Predictions of a model fitted to DFT for known or invented materials (not simulated directly):

[ML-r²SCAN] Ba3Ca7Mg12Rh4 (Cm): L* = 82.4